Neither calculated nor measured, every value below is a machine-learned model's estimate of what the named method would find. Some random noise has been added.

[estimated DFT-HSE06] The complex binding energy (neutral defects, positive means attraction) for a Ba-on-Ge substitution paired with a vanadium-on-Si substitution in zinc-blende SiGe (compositionally ordered alloy) is 3.32 eV.
For Cr on a lattice site neighboring Ti in an interstitial position in diamond (carbon), the estimated DFT-HSE06 complex binding energy for neutral defects (isolated defects minus complex) is 6.19 eV.
At the estimated DFT-HSE06 level, the interstitial detachment energy (cost of moving the added interstitial far from the cluster, all species neutral) for a dopant-vacancy complex of composition Mg2V in diamond cubic Si (Fd-3m) with an extra molybdenum atom between lattice sites attached is about 1.9 eV.
The short answer is that the estimated DFT-r2SCAN segregation energy for interstitial gold at the buried interface of a-Si<sub>0.9</sub>Ge<sub>0.1</sub>O<sub>2</sub>-covered Si(001) (remark: an idealized interface; a learned potential made the glass) is -1.9 eV.
For the pair binding energy for neutral pair from neutral constituents (isolated defects minus complex) of interstitial zinc complexed with interstitial platinum in zinc-blende Si₀.₅Ge₀.₅ (ordered alloy), estimated DFT-HSE06 yields about 1.00 eV.
Going by estimated r2SCAN+rVV10, the relaxed work of separation (cost per unit area of detaching the film, with the impurity on the more favourable face) for Al-terminated Ti<sub>2</sub>AlN(0001) coated with In(101), with an amount of oxygen equivalent to 0.57 ML at the boundary (remark: this method has passed no lab check, and failed one on pairs that react) should be 0.8 J m-2.
Applied to a niobium interstitial defect next to platinum at a substitutional site in Ge, estimated DFT-HSE06 gives the binding energy of the complex (neutral defects, > 0 is attractive) as about 1.7 eV.
When the Sb_Si–Ca_Ge complex in zincblende Si0.5Ge0.5 (ordered alloy) is treated with estimated DFT-HSE06, the binding energy (positive if they attract) (between neutral defects) is 1.8 eV.
If you need the pairing energy (energy cost of separating the pair) for neutral defects for Na_i-H_i in rhombohedral LaAlO3, estimated DFT-HSE06 gives 1.1 eV.
We consider As on Ge's site next to O on Ge's site in zinc-blende SiGe (F-43m, an ordered alloy), for which the estimated DFT-HSE06 binding energy (positive if they attract) (between neutral defects) is about 0.6 eV.
What does estimated DFT-HSE06 give for the complex binding energy for neutral defects (energy released on pairing) of the W–Cr complex (W_{i}–Cr_{i}) in Si2N2O (disilicon dinitride oxide) (Cmc2_1)? 2.8 eV.
We report the estimated DFT-r2SCAN work of separation after relaxation for rutile-structured TiO<sub>2</sub>(100) coated with V(110), with 9.9 atoms of sulfur per square nanometre at the boundary (remark: not checked against measurements) as 0.0 J m-2.
